Machine-learning estimates, not calculations

Pd2B(110) (Pnnm) covered by Ti5Se4(100) (I4/m) by ML-r2SCAN+rVV10 => work of separation (WoS) 1.15 J m-2
Mo(111) (Im-3m) covered by LaZn5(0001) (P6/mmm) by ML-r2SCAN+rVV10 => work of separation (WoS) 3.41 J m-2
SrHg(100) (Pm-3m) covered by Pt3Ge2(001) (Pnma) by ML-r2SCAN+rVV10 => work of separation (WoS) 2.36 J m-2
Cu2SnS3(010) (Cc) covered by LaTaO4(001) (P2_1/c) by ML-r2SCAN+rVV10 => work of separation (WoS) 0.91 J m-2
Al(111) (Fm-3m) covered by Pt3Ge(101) (I4/mcm) by ML-r2SCAN+rVV10 => work of separation (WoS) 3.7 J m-2
Ti3O(0001) (P-31c) covered by V2C(010) (Pbcn) by ML-r2SCAN+rVV10 => work of separation (WoS) 5.01 J m-2
P6222 TaGe2(0001) on P42/mnm CoGa3(111) by ML-r2SCAN+rVV10 => work of separation (WoS) 2.32 J m-2
Cu(111) (Fm-3m) covered by ZrGe(010) (Pnma) by ML-r2SCAN+rVV10 => work of separation (WoS) 2.82 J m-2
LaSeF(10-10) (P6_3/mmc) covered by Al(111) (Fm-3m) by ML-r2SCAN+rVV10 (remark: this method failed a lab check: work of separation) => work of separation (WoS) 0.45 J m-2
KH(110) (Fm-3m) covered by SrTa2O6(100) (Pnma) by ML-r2SCAN+rVV10 => work of separation (WoS) 0.91 J m-2
Cu3Sn(021) (Pmmn) covered by Ni2In3(10-10) (P-3m1) by ML-r2SCAN+rVV10 => work of separation (WoS) 2.64 J m-2
V(110)/B-terminated ScB2(0001) by ML-r2SCAN+rVV10 (remark: this method has passed no lab check, and failed one on pairs that react) => interfacial cleavage energy 6.99 J m-2
CdTe(100) (F-43m) covered by V(100) (Im-3m) by ML-r2SCAN+rVV10 (remark: this method failed a lab check: work of separation) => work of separation (WoS) 2.04 J m-2
P-3m1 ZrTe2(0001) on Pm-3m TiIr3(110) by ML-r2SCAN+rVV10 => work of separation (WoS) 1.86 J m-2
InTe(100) (Fm-3m) covered by ZrN(100) (Fm-3m) by ML-r2SCAN+rVV10 => work of separation (WoS) 1.19 J m-2
CuI(10-10) (P6_3mc) covered by K2PtS2(011) (Immm) by ML-r2SCAN+rVV10 => work of separation (WoS) 0.29 J m-2